crystal & symmetry & method & bulk elastic modulus [GPa] \\
\hline
ZrTa$_3$Ni$_{12}$ & Fmm2 & ML-r2SCAN & 230 \\
FeAuGa & Ama2 & ML-r2SCAN & 129 \\
Ni$_2$MnFe$_3$(SeO$_4$)$_6$ & R3 & ML-r²SCAN+U & 79 \\
YZrSn & P42/mmc & ML-r²SCAN+rVV10 & 81 \\
ZnAlAsSe & R3m & ML-r2SCAN & 69 \\
Si$_9$H$_{11}$ClN$_4$ & P$\bar{1}$ & ML-r²SCAN+rVV10 & 15.2 \\
Sn$_2$O$_3$ & R$\bar{3}$ & ML-r²SCAN+rVV10 & 37.9 \\
P$_2$OSe$_2$ & P$\bar{1}$ & ML-r²SCAN+D4 & 16.0 \\
CsSn$_2$(PO$_4$)$_3$ & R$\bar{3}$ & ML-r2SCAN & 73 \\
Cu$_2$SnO$_4$ & Fm$\bar{3}$m & ML-r²SCAN+U & 163 \\
LaRe$_2$Os$_2$B$_4$ & I$\bar{4}$2m & ML-r2SCAN & 254 \\
Pr$_2$Re$_3$Rh$_6$ & C2/c & ML-r2SCAN & 206 \\
MnNb(PbO$_4$)$_2$ & R$\bar{3}$ & ML-r2SCAN & 122 \\
Ca$_8$IrSn$_2$ & C2/m & ML-r2SCAN & 32.2 \\
La$_4$Rh$_3$Ga$_{16}$ & P4/mmm & ML-r2SCAN & 89 \\
Zn$_2$Ni$_2$RhSe$_4$ & P$\bar{4}$m2 & ML-r2SCAN & 86 \\
AgAsS$_2$ & P$\bar{1}$ & ML-r²SCAN+rVV10 & 28.3 \\
AgBOF$_2$ & P2$_1$/c & ML-r2SCAN & 39.6 \\
Ni2Pt4SeS4O & P2 & ML-r²SCAN+rVV10 & 137 \\
BaNiS$_2$ & P2$_1$/m & ML-r2SCAN & 51.0 \\
Na$_2$Al$_6$O$_9$F$_2$ & Cc & ML-r2SCAN & 137 \\
BaY$_3$Pt$_2$ & Pmc2$_1$ & ML-r2SCAN & 56 \\
GaBi(BO$_3$)$_2$ & R$\bar{3}$ & ML-r²SCAN+U & 166 \\
PmPrCo$_2$Ge$_2$ & P$\bar{3}$m1 & ML-r2SCAN & 86 \\